Ca6Fe23 (space group Fm-3m, cubic) by ML-DFT-r2SCAN => light transmittance τv of a 10 nm layer 26.7 %
TaVAl (space group Amm2) by ML-DFT-r2SCAN => light transmittance τv of a 10 nm layer 17.6 %